Machine-learning estimates, not calculations

TaSb<sub>2</sub>(20-1) (C2/m)/BaGeO<sub>3</sub>(001) (P2<sub>1</sub>2<sub>1</sub>2<sub>1</sub>) | ML-r2SCAN+rVV10 (remark: this method failed a lab check: work of separation) | W<sub>sep</sub>: 0.44 J m-2
LaMg<sub>2</sub>(100) (Fd-3m)/HfO<sub>2</sub>(111) (Fm-3m) | ML-r2SCAN+rVV10 (remark: this method failed a lab check: work of separation) | W<sub>sep</sub>: 1.28 J m-2
As(0001) (R-3m)/SrCaGe(101) (Pnma) | ML-r2SCAN+rVV10 (remark: this method failed a lab check: work of separation) | W<sub>sep</sub>: 0.96 J m-2
Cu<sub>2</sub>SiSe<sub>3</sub>(010) (Cc)/ZrSe<sub>3</sub>(001) (P2<sub>1</sub>/m) | ML-r2SCAN+rVV10 | W<sub>sep</sub>: 0.29 J m-2
P6422 TaSi2(10-11) on P-3m1 SrZn2P2(0001) | ML-r2SCAN+rVV10 (remark: this method failed a lab check: work of separation) | W<sub>sep</sub>: 1.54 J m-2
ZrIr<sub>3</sub>(100) (Pm-3m)/CdTe(110) (F-43m) | ML-r2SCAN+rVV10 (remark: this method failed a lab check: work of separation) | W<sub>sep</sub>: 2.24 J m-2
FePt(100) (P4/mmm)/Cu<sub>2</sub>CdSnTe<sub>4</sub>(001) (I-42m) | ML-r2SCAN+rVV10 (remark: this method failed a lab check: work of separation) | W<sub>sep</sub>: 2.28 J m-2
ZrSi<sub>2</sub>(010) (Cmcm)/Rh(111) (Fm-3m) | ML-r2SCAN+rVV10 | W<sub>sep</sub>: 5.42 J m-2
NbC(100) (Fm-3m)/Ta<sub>2</sub>Se(001) (P4/nmm) | ML-r2SCAN+rVV10 | W<sub>sep</sub>: 0.75 J m-2
Pr<sub>2</sub>O<sub>2</sub>Se(0001) (P-3m1)/NaErS<sub>2</sub>(0001) (R-3m) | ML-r2SCAN+rVV10 | W<sub>sep</sub>: 0.55 J m-2
R-3m RbLuSe2(10-14) on P4mm BaTiO3(210) | ML-r2SCAN+rVV10 | W<sub>sep</sub>: 1.43 J m-2
Pnma Co2Si(101) on P42/mnm MoO2(100) | ML-r2SCAN+rVV10 | W<sub>sep</sub>: 1.94 J m-2
YMg(100) (Pm-3m)/TiRe(100) (Pm-3m) | ML-r2SCAN+rVV10 | W<sub>sep</sub>: 3.64 J m-2
LaPb<sub>3</sub>(111) (Pm-3m)/CaI<sub>2</sub>(0001) (P-3m1) | ML-r2SCAN+rVV10 (remark: this method failed a lab check: work of separation) | W<sub>sep</sub>: 0.2 J m-2
C2/m Nb2Se(100) on P63/mmc Tm(0001) | ML-r2SCAN+rVV10 | W<sub>sep</sub>: 2.62 J m-2
Nb<sub>3</sub>Sn(111) (Pm-3n)/GeS(100) (Pnma) | ML-r2SCAN+rVV10 (remark: this method failed a lab check: work of separation) | W<sub>sep</sub>: 2.5 J m-2